# Output of a DFT surrogate for possibly hypothetical materials (not calculations)

Within ML-r2SCAN with HSE06 band edges, the Cl(O) defect in hafnium molybdate [C2/c, No. 15] (at the defect's most favorable μ limit) (remark: further charges may be stable) is found to have a formation energy with the Fermi level at midgap of 0.67 eV.
Fe on Ce's site in BaCeCuSe2S [Cmcm] was studied in ML-r2SCAN with HSE06 band edges (remark: further charges may be stable), where its (+/0) defect level above the top of the valence band equals 0.53 eV.
Within ML-r2SCAN+rVV10, a (102)-oriented surface of ordered Hg0.5Cd0.5Se [I-42d, No. 122] is found to have a surface energy γ of 0.38 J/m2.
Ba7Ga(BO3)6 [R-3] was studied in ML-DFT-PBEsol, where its formation energy from the elements equals -2.69 eV per atom.
Within ML-r2SCAN and HSE06, F7KZn3 [C2/c, No. 15] is found to have an electronic contribution to the dielectric constant of 2.16.
Within ML-DFT-r2SCAN, the (102) surface of Mn4FeNi15 [P4/mmm] is found to have a workfunction of 4.54 eV.
Within ML-DFT-r2SCAN, BiPd3 [Pmmn, No. 59] is found to have a formation energy from the elements of -0.22 eV per atom.
Within ML-r2SCAN with HSE06 band edges, the Ti(Ta) defect in lutetium orthotantalate [P2/c, No. 13] (at the defect's most favorable μ limit) (remark: further charges may be stable) is found to have a formation energy with the Fermi level at midgap of -0.21 eV.
BaY2O4 [Cmcm] was studied in ML-DFT-r2SCAN, where its average lattice thermal conductivity κL at 300 K without isotope scattering (Boltzmann transport equation, r2SCAN) equals 6.8 W m-1 K-1.
Within ML-r2SCAN+rVV10, PbGeS2 [Pmc21] (at 300 K) is found to have a lattice thermal conductivity without isotope scattering of 1.90 W m-1 K-1.
Ti3Pt5/diamond(111) was studied in ML-r2SCAN with HSE06 band edges (remark: this method failed a lab check), where its electron Schottky barrier equals 4.00 eV.
BiHf7O16 [P1, No. 1] was studied in ML-DFT-r2SCAN, where its rigidity modulus equals 97 GPa.